Approximate values from a learned model for known or invented materials

When the C-terminated Ti$_{3}$AlC (001)–Au (001) interface is calculated with ML-r²SCAN+rVV10 (remark: this method failed a lab check), the work of separation is 3.0 J/m².
We ran ML-r²SCAN+rVV10 on the HgCd$_{7}$Te$_{8}$ (110) surface (space group #216) and found that its surface energy is 0.4 J/m².
We ran ML-r²SCAN on P in Ti at 650 K and found that its free energy of segregation to grain boundaries is -0.7 eV.
We ran ML-PBEsol on La$_{8}$Ge$_{5}$P (space group #82) and found that its phonon-limited resistivity at 300 K is 272 μΩ cm.